Output of a DFT surrogate (not calculations).

monoclinic NiSb2Se4 [C2/m, No. 12] by ML-r2SCAN+rVV10 => effective mass of holes 0.81 m₀
TiO2(110) (P42/mnm)/tetragonal CdZnTe2(100) [zincblende (110)] by ML-r2SCAN+rVV10 with HSE06 band edges => VBO (TiO2 relative to CdZnTe2) -2.68 eV